Values estimated by a neural network (not simulated directly)

With ML-r²SCAN+U, we obtain for orthorhombic MgInCrO4(110) [#74] (from the bulk band edges) an ionisation energy of 5.36 eV. Calculations on a Mg-on-Ga antisite (Mg_Ga) in orthorhombic Mg2GaVN4 [#31] with ML-DD-RSH-CAM (remark: further charges may be stable) yield a transition level ε(-1/0) measured from the VBM of 0.82 eV. Calculations on amorphous Zn0.54Si0.24B0.22O1.35 with ML-r²SCAN with HSE06's shift (remark: a learned potential made the glass; this method failed a lab check) yield a predicted Tauc gap of 3.99 eV. With an ML model of a dielectric-dependent hybrid with spin–orbit coupling, we obtain for NaNbO3/SrTiO3 on K0.5Ag0.5TaO3(001) (remark: this method failed a lab check) a valence-band offset (NaNbO3 minus SrTiO3) of -0.20 eV. Calculations on monoclinic PtSeO3 [#11] with ML-r²SCAN+rVV10 yield an incompressibility of 37.6 GPa. Calculations on amorphous Zr0.74Ta0.13Ge0.13O2.06 with ML-r²SCAN (remark: a learned potential made the glass) yield a static relative permittivity ε_r of 20.8. With an ML model of a learned potential, we obtain for amorphous As38Si7Se23S32 a specific mass of 3.33 g/cm^3. With an ML model of a dielectric-dependent hybrid with spin–orbit coupling, we obtain for β-Ga2O3/β-Al0.25Ga1.75O3 on β-Al0.25In0.25Ga1.5O3(−201) (remark: this method failed a lab check) a conduction-band offset (β-Al0.25Ga1.75O3 minus β-Ga2O3) of 0.17 eV. With ML-r²SCAN and r²SCAN+rVV10, we obtain for AgIn2PS2 [I-4m2] an ε_s of 10.9. With ML-HSE06 with spin–orbit coupling, we obtain for In0.625Al0.125Ga0.25As/In0.125Al0.875Sb on InP(001) (remark: this method failed a lab check) a conduction-band offset (In0.125Al0.875Sb minus In0.625Al0.125Ga0.25As) of 0.78 eV. With ML-HSE, we obtain for triclinic CoSn15Ge8Si7As [#1] a predicted energy gap of 0.11 eV. Calculations on 1L bismuth oxychloride on a titanium diselenide electrode with ML-r²SCAN+rVV10 yield an unrelaxed W_sep of 0.22 J/m². With ML-r²SCAN, we obtain for hexagonal MgAu2In(11-21) [#194] a work function Φ of 4.24 eV. With ML-r²SCANh, we obtain for triclinic Ag7CuGe4Se4S8 [#1] an E_form of -0.32 eV per atom. With ML-HSE, we obtain for the (001) surface of Sr2PoTe [P4/nmm] (from the bulk band edges) an ionisation energy of 4.75 eV. Calculations on triclinic Ba8Pd2W2Se3 [#2] with ML-r²SCAN+rVV10 yield a predicted energy gap of 0.00 eV. With ML-r²SCAN, we obtain for rhombohedral Ca2Zn7(01-12) [#166] a γ_surf of 0.97 J/m². Calculations on 1L lead iodide on a gold(100) electrode with ML-r²SCAN+rVV10 with HSE06 band edges (remark: this method failed a lab check) yield an electron barrier height of 0.24 eV. Calculations on the (02-21) surface of PuSn3MoAs7 [R-3m] with ML-r²SCAN+rVV10 yield a γ_surf of 0.74 J/m². Calculations on lanthanum zirconate (110) (Fd-3m) grown on HoRh(110) (Pm-3m), fit 2 with ML-r²SCAN+rVV10 (remark: this method failed a lab check) yield an interface separation energy of 1.36 J/m². With ML-r²SCAN, we obtain for a neutral Sb vacancy (V_Sb) in monoclinic PdPtSb6 [#12] (Sb-rich limit) an energy of formation of 1.32 eV. With ML-r²SCAN+rVV10, we obtain for amorphous Si0.13Se0.4S0.47 (remark: a learned potential made the glass) a Young modulus of 10.6 GPa. With ML-r²SCAN+rVV10 with HSE06 band edges, we obtain for a silver(111) (Fm-3m) contact on Sr3Ti2O7(001) (I4/mmm) (remark: this method failed a lab check) an electron barrier height of 1.21 eV. With ML-r²SCAN, we obtain for orthorhombic Ba5SrPd [#71] a predicted energy gap of 0.00 eV. With ML-r²SCAN, we obtain for hexagonal PrRhSnH2 [#194] a G-modulus of 36.6 GPa. With ML-r²SCAN+rVV10 with HSE06 band edges, we obtain for Ce(001) on CaMoO4(112) (scheelite structure) an electron barrier height of 0.45 eV. Calculations on Y5Ru2In [I4/mcm] with ML-r²SCAN yield an incompressibility of 66 GPa. With ML-r²SCAN+rVV10, we obtain for amorphous silicon tantalum oxynitride (Ta/(Si+Ta) = 0.31, N/(N+O) = 0.05) (remark: a learned potential made the glass) a Young modulus of 74 GPa. Calculations on 1L zirconium disulfide on a zirconium silicon telluride electrode with ML-r²SCAN+rVV10 with HSE06 band edges (remark: this method failed a lab check) yield an electron barrier height of 0.29 eV. Calculations on orthorhombic Li2InAl(001) [#51] with ML-r²SCAN yield a γ_surf of 0.64 J/m². Calculations on a Se vacancy (V_Se) in tetragonal CdBeSe2 [#122] (under the most favorable growth conditions for the defect) with ML-r²SCAN+rVV10 with HSE06 band edges (remark: further charges may be stable) yield a formation energy with the Fermi level at midgap of 1.74 eV. With ML-r²SCAN+rVV10 with HSE06 band edges, we obtain for copper zinc germanium selenide (101) (I-42m)/lithium fluoride (100) (Fm-3m) a valence-band offset (Cu2ZnGeSe4 minus LiF) of 4.69 eV.